ML-DFT-r2SCAN gives CdBa2P2 (Cmc2_1) (at 300 K) an isotopically pure lattice thermal conductivity of 1.81 W/(m K).
ML-r2SCAN+U predicts that CrErSO6 (P-31c) (at 300 K) has an isotopically pure lattice thermal conductivity of 11.0 W/(m K).
ML-r2SCAN+U gives FeSrP2O7 (P-1) (at 300 K) an isotopically pure lattice thermal conductivity of 2.04 W/(m K).
ML-DFT-r2SCAN gives V2GdO4 (C2) a mean lattice thermal conductivity with one isotope of each element at 300 K by the Boltzmann equation in r2SCAN of 8.7 W/(m K).
ML-DFT-r2SCAN predicts that Sr6CdSn(BO3)6 (R-3) (at 300 K) has an isotopically pure lattice thermal conductivity of 1.73 W/(m K).
ML-r2SCAN+rVV10 predicts that AlCd2LiTe4 (I-42m) has a mean lattice thermal conductivity with one isotope of each element at 300 K by the Boltzmann equation in r2SCAN of 3.9 W/(m K).
ML-DFT-r2SCAN predicts that TiLa4Cs4Si3S16 (P-1) (temperature: 300) has a mean lattice thermal conductivity with one isotope of each element at 300 K by the Boltzmann equation in r2SCAN of 0.56 W/(m K).
ML-r2SCAN+rVV10 predicts that Hg2Sb6Se4S7 (I4/mmm) (at 300 K) has an isotopically pure lattice thermal conductivity of 0.85 W/(m K).